strontium yttrium oxide SrY4O6 (Cmcm), (041) surface; ML-r2SCAN; surface energy γ: 0.98 J/m2
intermetallic BaPt4Bi6 (C2/c), (110) surface; ML-r2SCAN; surface energy γ: 0.56 J/m2
Pr4GeAs2PSe4 (F-43m), (311) surface; ML-r2SCAN+rVV10; surface energy γ: 0.69 J/m2
intermetallic Gd2Co9Ga (Cmmm), (221) surface; ML-r2SCAN; surface energy γ: 1.86 J/m2